crystal & symmetry & functional & result \\
\hline
K$_{21}$NbV$_{2}$As$_{8}$P$_{4}$ & Pnma & ML-r2SCAN & hole effective mass m$_{h}$* 6.4 m_e \\
Sb$_{2}$PSe (10-17) surface & R-3m & ML-r2SCAN & surface energy 0.14 J/m² \\